Estimates from a network trained on simulations for known or invented materials (not simulated directly).

amorphous Zn51Mg49 oxide was studied in ML-r²SCAN+rVV10 (remark: a learned potential made the glass), where its formation energy equals -2.14 eV/atom.